1. ScZrTi2P2 (I4mm): ML-r²SCAN modulus of rigidity 90 GPa
2. BaTiO3(11-20) [R3m]/Sc4C3(100) [I-43d] interface: ML-r2SCAN+rVV10 with HSE06 band edges valence band offset E_v(BaTiO3) − E_v(Sc4C3) -3.70 eV
3. amorphous AlTiB (atomic ratio Al:Ti:B = 68:19:13): ML-r²SCAN (remark: a learned potential made the glass; the modulus is about 15% above a fully relaxed glass's) modulus of elasticity 119 GPa
4. Sr2Li3Mg4Sc3Si6 (P21/m): ML-r2SCAN+rVV10 estimated electronic band gap 0.00 eV
5. TiCu on AlSb(110): ML-r2SCAN with HSE06 band edges (remark: this method failed a lab check) barrier height Φ_Bn 0.77 eV
6. amorphous GeAsTeSe (atomic ratio Ge:As:Te:Se = 25:34:17:24): ML-r2SCAN+D3 (remark: a learned potential made the glass) estimated bandgap without tail states 1.23 eV
7. Cd2HgBe2S5 (I-4m2), (100) surface, from the bulk band edges: ML-r2SCAN+rVV10 VBM depth below vacuum 6.02 eV
8. Na2SiSe2S (C2/m): ML-r2SCAN+rVV10 hole eff. mass 1.48 mₑ